crystal	symmetry	case	theory	remark	result
Na3LiZnTeO6	C2	-	ML-r²SCAN	-	mean linear thermal expansion at 300 K 19.7 ppm/K
SrCaSbCl	P3m1	-	ML-r2SCAN+rVV10	-	formation energy -1.82 eV per atom
Nb2CrFe3	Cm	-	ML-r²SCAN	-	predicted band gap 0.00 eV
K5OBrCl2	Immm	-	ML-r2SCAN+rVV10	-	hole mass 1.56 m_e
a-Al2O3 with a Ti3Si metal gate	-	-	ML-r²SCAN	a learned potential made the glass; this method failed a lab check	effective work function 3.75 eV
I-42d MgGeAs2(100) on R-3c Al2O3(0001)	-	-	ML-r2SCAN+rVV10 with HSE06 band edges	-	valence offset (film less substrate) 3.61 eV
Sr8Ta3Zn4SbO22	P21/c	-	ML-r²SCAN	-	shear modulus 67 GPa
Co2PdPt3	P4/mmm	neutral missing Pd atom, Pd-rich growth conditions	ML-r²SCAN	-	formation energy 1.20 eV
Sr2Ru2O7	Cmc21	-	ML-HSE06, on the structure from r2SCAN	-	electronic permittivity 6.83
Be3MgTe4	Fdd2	-	ML-r2SCAN+rVV10	-	shear modulus 29.8 GPa
yttrium monoaluminate	R3m	neutral missing O atom, O-rich growth conditions	ML-HSE06+D3	-	formation energy 6.74 eV
CuCd2AlS4	Cc	-	ML-r²SCAN	without LO-TO splitting	highest zone-center phonon 446 cm⁻¹
B in Mo at 700 K	-	-	ML-r²SCAN	-	free energy of segregation to grain boundaries -2.93 eV
Ag3CrS4	P-43m	-	ML-r²SCAN	without LO-TO splitting	highest zone-center phonon 394 cm⁻¹
CoNi2OsIr2Pt4	P4mm	-	ML-r²SCAN	-	predicted band gap 0.00 eV
Nd6SeO12	R-3	(11-20) slab, from the bulk band edges	ML-r²SCAN	4f levels left out	ionization energy 4.10 eV